These calculated values have been blurred a little, so none is exact.

The approximate HSE06 energy relative to the main interface site (in place of Si, in the first atomic layer of Si0.75Ge0.25) for substitutional Sn on Ge or Si sites at the Si/Si0.75Ge0.25(001) heterointerface (impurity sheet density 1.66×10¹⁴ cm⁻²) (remark: the alloy is an ordered stand-in) is about -0.01 eV.
Within the approximate HSE06 approximation, the binding energy (positive if they attract) (between neutral defects) for a vacancy on the O sublattice paired with an Al dopant on a Sn site in rutile SnO2 takes the value about 2.79 eV.
Approximate HSE06 predicts the energy relative to the main interface site (in place of Ga, in the interior of GaAs) for Sn in place of Ga or In at the interface of In0.25Ga0.75As on GaAs(001) (1.56×10¹⁴ per cm²) to be 0.0 eV.
The approximate HSE06 prediction for the binding energy (positive if they attract) (between neutral defects) of a vacancy of Te next to interstitial H in zinc-blende CdTe (F-43m) is about 1.50 eV.
In approximate r2SCAN (VASP, unrelaxed, k points: 4, spin orbit: False), the segregation energy from the bulk associated with substitutional Sb on Si site 3 (4 Ti and 2 Si neighbors) in layer 1 of the a-Ti0.50Si0.50/Si interface (sample 7) is -1.14 eV.
The entry for an InP/Al0.6875In0.3125As heterostructure, (001) orientation, at the in-plane lattice constant of In0.3125Al0.6875As records the approximate HSE06 with spin–orbit coupling hole barrier from the first layer into the second as 0.01 eV.
Approximate r2SCAN+rVV10 with HSE06 band edges puts the valence offset (film less substrate) for Fm-3m GeTe(100) on P42/mnm SnO2(100) at 4.0 eV.
Approximate r2SCAN predicts the unrelaxed work of separation for crystalline CuRu on a-Al2O3, with 2 interfacial O atoms per nm² (remark: a learned potential made the glass) to be 1.32 J/m².
The entry for a Si dopant on a La site paired with a F dopant on an O site in A-type La2O3 records the approximate HSE06 metastable transition level below conduction band (-2/-3) as about 0.30 eV.
With exchange and correlation described by approximate PBE0, the transition level above valence band (+2/+1) for a Nb dopant on a Hf site paired with a La dopant on a Hf site in monoclinic HfO2 (P21/c) is about 1.0 eV.
Next is P for Si in plane 5 (site 2, with 4 Si as neighbours) at a contact of amorphous Ti0.33Si0.67 on Si, sample 1, where approximate r2SCAN (VASP, relaxed) puts the segregation energy from the bulk at about -0.39 eV.
For a bilayer with BN on top of InSe, the approximate r2SCAN+rVV10 with HSE06 band edges electron barrier from the lower sheet into the upper is about 2.8 eV.
The approximate HSE06 functional places the binding energy (positive if they attract) (between neutral defects) for a substitutional Te atom paired with a substitutional Sb atom in c-Si at 0.20 eV.
With approximate HSE06, the transition level above valence band (+1/0) for a Mg dopant on an Al site paired with a C dopant on an O site in sapphire (Al2O3) is about 3.19 eV.
[approximate HSE06] The binding energy (positive if they attract) (between neutral defects) for a H interstitial defect paired with a vacancy on the O sublattice in monoclinic HfO2 (P21/c) (remark: the atom fills the vacancy) is 3.12 eV.
